Surrogate-model predictions

[ML-r²SCAN+rVV10] MgAu(111) [Pm-3m] on Cu(100) [Fm-3m]: W_sep = 2.5 J/m^2